orthorhombic MnRu₅Ir₆ (space group #65) | ML-r²SCAN | formation enthalpy -0.08 eV/atom
tetragonal MgVRhIr (space group #99) | ML-r²SCAN | formation enthalpy -0.52 eV/atom
monoclinic HgMgS₂ (space group #5) | ML-r2SCAN+rVV10 | formation enthalpy -0.90 eV/atom
tetragonal Te₂PtAgSi (space group #123) | ML-r²SCAN | formation enthalpy -0.14 eV/atom
tetragonal HfZrAg₄ (space group #123) | ML-r²SCAN | formation enthalpy -0.05 eV/atom
hexagonal Re₂PdC (space group #187) | ML-r²SCAN | formation enthalpy 0.07 eV/atom
tetragonal Nb₅Cu₄Ge₄ (space group #87) | ML-r²SCAN | formation enthalpy -0.37 eV/atom
hexagonal La₃Mg₃Pd₂Au (space group #189) | ML-r²SCAN | formation enthalpy -0.67 eV/atom